A fitted model's guesses for real and hypothetical materials (not calculations):

At the ML-r2SCAN level, K5Mg2Br4F8 in P-1 shows a K_0 of 26.0 GPa.